These calculated values have been blurred a little, so none is exact

With approximate HSE06, we obtain for the nearest-neighbour configuration of the Te-on-As substitution and one Te atom in place of a host As atom in zinc-blende GaAs a fixed-charge binding energy for Te_As(+1) + Te_As(+1) → Te_As–Te_As(+2) of -0.02 eV.
With approximate HSE06, we obtain for Si on Sc's site next to a vacancy of O in bixbyite Sc2O3 a ε(+2/+1) above the valence band maximum of 4.07 eV.
Calculations on N substituting for B adjacent to Be substituting for B in bulk hexagonal BN with approximate HSE06 yield a binding energy for Be_B(-1) + N_B(0) → Be_B–N_B(-1) of 0.06 eV.
With approximate HSE06, we obtain for O on N's site next to O on N's site in β-Si3N4 (space group P63/m) (remark: the host may rearrange around O_N(-1)) a pair binding energy (O_N(-1) + O_N(+1) → O_N–O_N(0)) of 1.74 eV.
With approximate HSE06, we obtain for C on O's site next to Ti on Hf's site in polar orthorhombic HfO2 (space group Pca21) (remark: the host may rearrange around C_O–Ti_Hf(+6); C_O–Ti_Hf(+6) may not be converged; the host may rearrange around C_O(+6); C_O(+6) may not be converged) a binding energy (positive if they attract) (C_O(+6) + Ti_Hf(0) → C_O–Ti_Hf(+6)) of 0.96 eV.
Calculations on Na substituting for Mg and the H_i defect on neighbouring sites in rock-salt MgO with approximate HSE06 yield a E(0/-2) − E_VBM of 5.08 eV.
With approximate HSE06, we obtain for Hf replacing an In atom paired with a vacancy on the O site in crystalline InGaZnO4, with Ga and Zn ordered in rows a binding energy with the Fermi level at the valence band's top of -0.26 eV.
With approximate HSE06, we obtain for a vacant Ga site as a nearest neighbour of one Si atom in place of a host Ga atom in zinc-blende GaP (space group F-43m) (remark: Si_Ga–v_Ga can rearrange into a lower defect) a +1/0 level, VBM-referenced of -0.16 eV.
Calculations on the B_Al-Mg_Al pair in w-AlN with approximate HSE06 yield an energy of the +1/0 transition below the conduction band bottom of 5.08 eV.
With approximate HSE06, we obtain for Si substituting for Y paired with a V_Y vacancy in cubic Y2O3 (remark: the host may rearrange around Si_Y–v_Y(+1)) a binding energy of the pair in charge state +1 of 1.57 eV.
With approximate HSE06, we obtain for germanium on the aluminum site in α-Al2O3 (remark: some electrons of Ge_Al(-3) may be the host's own) a -1/-3 level, VBM-referenced of 7.33 eV.
With approximate HSE06, we obtain for F occupying one S site and W substituting for Mo on neighbouring sites in 2H-MoS2 (space group P63/mmc) a binding energy (positive if they attract) (F_S(+1) + W_Mo(0) → F_S–W_Mo(+1)) of -0.29 eV.